bcc copper, dilute limit of Ni doping by ML-r2SCAN -> enthalpy of dissolution of the solute from its elemental form 0.10 eV